Calculated results with some random noise added

4H-carborundum, Si-site vacancy next to a C-site vacancy by approximate HSE (remark: v_Si can rearrange into a lower defect) -> pairing energy (V_C^{+} + V_Si^{-} → (V_C–V_Si)^{0}, energy released on pairing) 3.97 eV
monoclinic HfO2 (P21/c), S on O's site next to interstitial Li by approximate HSE (remark: S_O–Li_i(+7) may not be converged; the host may rearrange around S_O–Li_i(+7); the host may rearrange around S_O(+6); S_O(+6) may not be converged; a level of S_O–Li_i may be missing) -> pairing energy (S_O^{6+} + Li_i^{+} → (S_O–Li_i)^{7+}, energy released on pairing) -1.16 eV
monoclinic gallia, O-site vacancy next to Si replacing Ga by approximate HSE (remark: Si_Ga–v_O(+3) has rearranged away from the named sites) -> pairing energy (Fermi level at the host's own trapped hole's level, energy released on pairing) -0.47 eV
wurtzite gallium(III) nitride (P6_3mc), H at an interstitial site next to Mg replacing Ga by approximate HSE -> pairing energy (neutral defects, energy released on pairing) 3.75 eV